Rough figures, taken from calculations and perturbed at random.

For arsenic incorporated in the film on the silicon site surrounded by 5 titanium and 2 silicon atoms (site 11) in sample 6 of silicon contacted with amorphous Ti0.50Si0.50, we find the approximate r²SCAN (VASP, relaxed, k points: 4) segregation energy from the bulk to be about 0.11 eV.
For C on O's site next to a vacancy of O in alpha-quartz SiO2 (P3221) (remark: C_O–v_O(+2) has rearranged away from the named sites; the host may rearrange around C_O–v_O(+2); a lower state of C_O–v_O(+2) may be missing; C_O–v_O(+2) may not be converged; C_O–v_O(+1) has rearranged away from the named sites), approximate r²SCAN gives the transition level above valence band (+2/+1) as 0.5 eV.
As for the AlAs/GaAs(001) heterojunction with an interfacial F interstitial (1.56×10¹⁴ per cm²), the energy relative to the main interface site (as an interstitial, in the interface) with approximate r²SCAN comes out at 0.02 eV.
With the approximate r²SCAN+rVV10 with HSE06 band edges functional, the hole barrier for Cu2ZnGeSe4(001) contacted by YPt3(100) (remark: this method failed a lab check: a barrier's change between two metals on one substrate) works out to 0.49 eV.
We consider monolayer MoTe2 on Rh(110), for which the approximate r²SCAN+rVV10 unrelaxed work of separation is about 1.81 J/m².
